{"formula": "Au1 Ba7 O2 Sb2", "sg": "I4/mmm", "xc": "ML-r²SCAN+rVV10", "compression modulus [GPa]": 39.3}
{"formula": "Na4SnGaGe4O12(OH)", "sg": "P1", "xc": "ML-r²SCAN", "compression modulus [GPa]": 68}
{"formula": "Sc2Ti3Ge3", "sg": "P-3m1", "xc": "ML-PBEsol", "compression modulus [GPa]": 113}
{"formula": "Li1 Mo3 O4 Sr9", "sg": "P3m1", "xc": "ML-r²SCAN+rVV10", "compression modulus [GPa]": 30.8}